formula & space group & functional & conduction-band effective mass [mₑ] \\
\hline
Br4 Cs1 Hg1 K1 & P2$_1$/m, no. 11 & ML-r2SCAN+rVV10 & 0.52 \\
Ho2 O2 Se2 Sr1 & Imma, no. 74 & ML-r2SCAN+rVV10 & 0.56 \\
C$_{12}$H$_{11}$ClN$_4$O$_2$ & P$\bar{1}$, no. 2 & ML-r2SCAN+rVV10 & 7.5 \\
Cd1 Mg9 P4 Sb4 Sr2 & P$\bar{1}$, no. 2 & ML-r2SCAN+rVV10 & 0.45 \\